Estimates, from a fitted model

# ML-estimated volume modulus [gigapascals]; ML-estimated mean atomic volume [Å³]; ML-estimated thermal conductivity [W/m·K]; ML-estimated melting point [kelvin]; ML-estimated Debye temperature [kelvin]
HgNi$_3$I$_2$Cl$_6$ is 19, 25, 1.04, 711, 148
EuPt$_{0.24}$Pd$_{2.76}$B$_{0.48}$ [Pm$\bar{3}$m] is 140, 16.3, 14.3, 1546, 216
Pd$_{0.94}$Ni$_{0.06}$ is 190, 14.6, 67, 1663, 282
Re$_2$Ga is 270, 14.5, 29.1, 2178, 365
V3Sb7 is 80, 21, 3.24, 1229, 239
CuTi$_4$EuH$_4$O$_{12}$ is 140, 9.9, 2.16, 1298, 515
CsK3ErCr9S17 is 60, 21, 1.64, 1599, 294
K0.6Na1.4MgC2O6 is 61, 11.2, 2.40, 1049, 499
Hf2GeC [P63/mmc] is 190, 15.5, 27.0, 2607, 378
Ru$_2$GaMg is 180, 14.2, 36.6, 1618, 390
Br$_2$O$_4$ is 16, 16.9, 3.15, 354, 200
Ho$_2$Si$_4$N$_6$Ge is 140, 12.8, 5.2, 1886, 570
Li2RhS3 is 62, 15.6, 2.90, 1195, 351
Cu$_4$AgS$_3$ is 76, 16.4, 1.35, 1078, 242
ErFe4N12 is 100, 11.3, 8.7, 1152, 475
CuH$_{12}$I$_4$N$_2$O$_2$ is 15, 14.7, 1.00, 494, 183